Surrogate-model predictions

| crystal | space group | system | theory | remark | result |
|---|---|---|---|---|---|
| wurtzite ZnO | - | nearest-neighbor pair of an extra, interstitial H atom and an extra, interstitial Co atom | surrogate HSE06 | shallow levels aren't counted | +2/0 level relative to the VBM 2.53 eV |
| β-Ga2O3 | - | S on O's site next to interstitial Ni | estimated HSE06 | shallow levels aren't counted | ε(+4/+2) − E_V 1.04 eV |
| diamond cubic Si | Fd-3m | fluorine interstitial paired with interstitial silicon | surrogate HSE06 | shallow levels aren't counted | location of ε(+1/-1) above the valence band edge 0.96 eV |
| diamond | - | Bi at a C site next to N on the C site | estimated HSE06 | shallow levels aren't counted | energy of the -1/-2 transition above the valence band top 4.97 eV |